Sb (0001)/Ti2N (111) stack
functional: ML-r²SCAN+rVV10
remark: this method failed a lab check
W_sep: 1.31 J/m2

Os(0001) on CdF2(111) (fluorite structure)
functional: ML-r²SCAN+rVV10
remark: this method failed a lab check
W_sep: 0.97 J/m2

Al (111)/B-terminated VB2 (0001) stack
functional: ML-r²SCAN+rVV10
remark: this method failed a lab check
W_sep: 2.83 J/m2

CuZn (110)/YF3 (001) stack
functional: ML-r²SCAN+rVV10
remark: this method failed a lab check
W_sep: 0.56 J/m2

Al (111)/Y2SiO5 (001) stack
functional: ML-r²SCAN+rVV10
remark: this method failed a lab check
W_sep: 1.00 J/m2

Tl (0001)/CaF2 (111) stack
functional: ML-r²SCAN+rVV10
remark: this method failed a lab check
W_sep: 0.28 J/m2

Os (0001)/NaCl (001) stack
functional: ML-r²SCAN+rVV10
remark: this method failed a lab check
W_sep: 0.45 J/m2

Au (111)/Ti5Si3 (10−10) stack
functional: ML-r²SCAN+rVV10
remark: this method failed a lab check
W_sep: 3.17 J/m2

Cd (0001)/Al-terminated V2AlC (0001) stack
functional: ML-r²SCAN+rVV10
remark: this method failed a lab check
W_sep: 1.46 J/m2

Sb (0001)/BeAl2O4 (100) stack
functional: ML-r²SCAN+rVV10
remark: this method failed a lab check
W_sep: 0.54 J/m2

Cu (001)/Mo5Si3 (101) stack
functional: ML-r²SCAN+rVV10
remark: this method failed a lab check
W_sep: 3.55 J/m2

Pt (001)/NaTaO3 (010) stack
functional: ML-r²SCAN+rVV10
remark: this method failed a lab check
W_sep: 0.81 J/m2

RuAl(110) on Pb-ended PbTiO3(100) (tetragonal perovskite structure)
functional: ML-r²SCAN+rVV10
remark: this method failed a lab check
W_sep: 1.05 J/m2

Sb(0001) on CaSnO3(001) (orthorhombic perovskite structure)
functional: ML-r²SCAN+rVV10
remark: this method failed a lab check
W_sep: 0.47 J/m2

Bi (0001)/PbF2 (110) stack
functional: ML-r²SCAN+rVV10
remark: this method failed a lab check
W_sep: 0.23 J/m2

Rh (001)/NaCl (001) stack
functional: ML-r²SCAN+rVV10
remark: this method failed a lab check
W_sep: 0.60 J/m2

Al3Sc (111)/Hf-terminated SrHfO3 (101) stack
functional: ML-r²SCAN+rVV10
remark: this method failed a lab check
W_sep: 1.35 J/m2

Au (111)/SrO (001) stack
functional: ML-r²SCAN+rVV10
remark: this method failed a lab check
W_sep: 0.84 J/m2

Na(110) on C(001) (diamond structure)
functional: ML-r²SCAN+rVV10
remark: this method failed a lab check
W_sep: 1.59 J/m2

Ca(001) on IrSi(011) (MnP structure)
functional: ML-r²SCAN+rVV10
remark: this method failed a lab check
W_sep: 2.60 J/m2

Ca (001)/C-terminated MoC (0001) stack
functional: ML-r²SCAN+rVV10
remark: this method failed a lab check
W_sep: 3.60 J/m2

Au(111) on NbN(110) (rock salt structure)
functional: ML-r²SCAN+rVV10
remark: this method failed a lab check
W_sep: 2.49 J/m2

NiAl(110) on NaTaO3(001) (orthorhombic perovskite structure)
functional: ML-r²SCAN+rVV10
remark: this method failed a lab check
W_sep: 1.01 J/m2

Ir(111) on Ti-ended Ti2SnC(0001) (211 MAX structure)
functional: ML-r²SCAN+rVV10
remark: this method failed a lab check
W_sep: 6.28 J/m2